Q: What does ML-RPBE give for the (01-18) surface of Ti7Co6 (R-3m)?
A: The DFT-RPBE adsorption energy E_ads of H is -0.91 eV.

Task: estimate the ML-r²SCAN result for largely disordered V3W on amorphous ZrO2 (remark: a learned potential made the glass; this method failed a lab check).
Answer: EWF 3.75 eV

Task: estimate the ML-r²SCAN result for Ba₃Ni on an a-ZrO₂ substrate, with 4.5 interfacial O atoms per nm² (remark: a learned potential made the glass; this method failed a lab check).
Answer: EWF 3.44 eV

Task: estimate the ML-r2SCAN and r2SCAN+rVV10 result for BaMn3S4 (P2/c).
Answer: static k value 14.3